Sr₂₁Ca₃Ge₈Ru₁₆ in No. 123 was studied in ML-r2SCAN, where its elastic constant (C33) equals 64 GPa.